Estimates for ideal, clean interfaces

{"formula": "Pm3̄m YZn (100)/Immm Nb₃B₄ (001)", "xc": "ML-r2SCAN+rVV10", "ideal work of separation (W_sep) [J/m²]": 3.56}
{"formula": "P4₂/mbc SeO₂ (100)/I4₁/amd LuPO₄ (110)", "xc": "ML-r2SCAN+rVV10", "ideal work of separation (W_sep) [J/m²]": 0.63}
{"formula": "P2₁/m PbTi₃O₇ (100)/Pa3̄ SrN₂O₆ (110)", "xc": "ML-r2SCAN+rVV10", "ideal work of separation (W_sep) [J/m²]": 0.28}
{"formula": "Immm CsS(011) on Cmc21 BaZnF4(110)", "xc": "ML-r2SCAN+rVV10", "ideal work of separation (W_sep) [J/m²]": 0.52}
{"formula": "P6₃/mmc AuSn (101̄0)/R3̄m SrSn₂As₂ (0001)", "xc": "ML-r2SCAN+rVV10", "ideal work of separation (W_sep) [J/m²]": 0.63}
{"formula": "F4̄3m BeTe (110)/Fm3̄m LaP (100)", "xc": "ML-r2SCAN+rVV10", "ideal work of separation (W_sep) [J/m²]": 0.48}
{"formula": "Pm3̄m LaZn (110)/P4/mmm NbIr (110)", "xc": "ML-r2SCAN+rVV10", "ideal work of separation (W_sep) [J/m²]": 3.18}
{"formula": "Ta(110) on VC(110) (rock salt structure)", "xc": "ML-r2SCAN+rVV10", "remark": "this method has passed no lab check, and failed one on pairs that react", "separation work [J/m²]": 5.71}
{"formula": "P2₁/m V₂O₅ (001)/Pmn2₁ Ag₃PS₄ (100)", "xc": "ML-r2SCAN+rVV10", "ideal work of separation (W_sep) [J/m²]": 0.38}
{"formula": "Fm-3m KI(110) on P-3m1 CaZn2P2(0001)", "xc": "ML-r2SCAN+rVV10", "ideal work of separation (W_sep) [J/m²]": 0.32}
{"formula": "P43212 Y2Ge2O7(001) on Fm-3m SrS(100)", "xc": "ML-r2SCAN+rVV10", "ideal work of separation (W_sep) [J/m²]": 0.66}
{"formula": "P6̄2m Pd₂Ge (112̄1)/P6₃/mmc BaNiO₃ (101̄0)", "xc": "ML-r2SCAN+rVV10", "remark": "this method failed a lab check: work of separation", "ideal work of separation (W_sep) [J/m²]": 1.17}
{"formula": "Pnma PtSi (100)/P4₂/mnm Ti₂N (210)", "xc": "ML-r2SCAN+rVV10", "ideal work of separation (W_sep) [J/m²]": 3.85}
{"formula": "P63/mmc C(0001) on P42/mnm MgF2(110)", "xc": "ML-r2SCAN+rVV10", "remark": "this method failed a lab check: work of separation", "ideal work of separation (W_sep) [J/m²]": 0.26}
{"formula": "P3̄m1 CaMg₂Bi₂ (0001)/F4̄3m InSb (111)A", "xc": "ML-r2SCAN+rVV10", "ideal work of separation (W_sep) [J/m²]": 0.91}
{"formula": "Cmcm ScSi (010)/Pm3̄n Mo₃Ge (100)", "xc": "ML-r2SCAN+rVV10", "ideal work of separation (W_sep) [J/m²]": 2.87}
{"formula": "R32 Ni3Se2(10-11) on Cmcm VB(111)", "xc": "ML-r2SCAN+rVV10", "ideal work of separation (W_sep) [J/m²]": 2.4}
{"formula": "F4̄3m ZnS (100)/I4/mcm Ba₃TiS₅ (001)", "xc": "ML-r2SCAN+rVV10", "ideal work of separation (W_sep) [J/m²]": 0.85}
{"formula": "Pnma YF3(010) on Pm-3m TlCl(110)", "xc": "ML-r2SCAN+rVV10", "ideal work of separation (W_sep) [J/m²]": 0.29}
{"formula": "F-43m InSb(111)A on R-3m Sr3P2O8(0001)", "xc": "ML-r2SCAN+rVV10", "ideal work of separation (W_sep) [J/m²]": 0.52}
{"formula": "Sb (0001) in contact with NbSi₂ (0001)", "xc": "ML-r2SCAN+rVV10", "remark": "this method has passed no lab check, and failed one on pairs that react", "separation work [J/m²]": 1.22}
{"formula": "I4₁/amd MoB (001)/Pnma Cr₃C₂ (001)", "xc": "ML-r2SCAN+rVV10", "ideal work of separation (W_sep) [J/m²]": 5.08}
{"formula": "I41/amd ScPO4(110) on R-3c Fe2O3(01-12)", "xc": "ML-r2SCAN+rVV10", "ideal work of separation (W_sep) [J/m²]": 0.45}
{"formula": "P3̄m1 MgO₂H₂ (0001)/C2/m As₂Te₃ (100)", "xc": "ML-r2SCAN+rVV10", "ideal work of separation (W_sep) [J/m²]": 0.19}